Properties predicted by machine learning for known or invented materials

Task: estimate the ML-DFT (r2SCAN) result for La2Ni3Zn4 [Fmmm].
Answer: luminous transmittance T_lum for a 10 nm thin film 21.6 %

Task: estimate the ML-DFT (r2SCAN) result for ZrCu2Si2 [I4/mmm].
Answer: luminous transmittance T_lum for a 10 nm thin film 22.0 %

Task: estimate the ML-DFT (r2SCAN) result for YbAgSb [P63/mmc].
Answer: luminous transmittance T_lum for a 10 nm thin film 21.7 %

Q: What does ML-r²SCAN+U give for Mn6VO12 [R-3]?
A: The luminous transmittance T_lum for a 10 nm thin film is 63.9 %.

Task: estimate the ML-DFT (r2SCAN) result for YRuGe2 [Cmcm].
Answer: luminous transmittance T_lum for a 10 nm thin film 32.0 %

Q: What does ML-DFT (r2SCAN) give for TiIn26CuAg6 [R-3m]?
A: The luminous transmittance T_lum for a 10 nm thin film is 14.8 %.

Q: What does ML-DFT (r2SCAN) give for Sc8RbTe3S3 [R-3m]?
A: The luminous transmittance T_lum for a 10 nm thin film is 48.0 %.

Q: What does ML-DFT (r2SCAN) give for Ga2CoTe6Pt3 [P63mc]?
A: The luminous transmittance T_lum for a 10 nm thin film is 24.7 %.

Task: estimate the ML-DFT (r2SCAN) result for CaPd3Pt [P4mm].
Answer: luminous transmittance T_lum for a 10 nm thin film 26.4 %

Q: What does ML-DFT (r2SCAN) give for Ta8Ga2Al [Immm]?
A: The luminous transmittance T_lum for a 10 nm thin film is 19.8 %.

Task: estimate the ML-DFT (r2SCAN) result for Ta6PdP2 [P-62m].
Answer: luminous transmittance T_lum for a 10 nm thin film 17.0 %

Task: estimate the ML-DFT (r2SCAN) result for ScNi6P5Ru3 [Imm2].
Answer: luminous transmittance T_lum for a 10 nm thin film 23.5 %